{"formula": "Rb2ZrMoO6", "sg": "P21/c", "xc": "ML-r2SCAN+U shifted to the HSE06 gap", "birefringence at 589 nm": 0.017}
{"formula": "C2F8AuClN4S2", "sg": "C2/c, #15", "xc": "ML-r2SCAN+rVV10 shifted to the HSE06 gap", "birefringence at 589 nm": 0.5}